amorphous Si0.93Sr0.07O1.73N0.13; ML-HSE06 (remark: a learned potential made the glass); predicted Eg including tail states: 4.98 eV
Y3BiN2 (R3m); ML-r2SCAN; ħω_p: 4.22 eV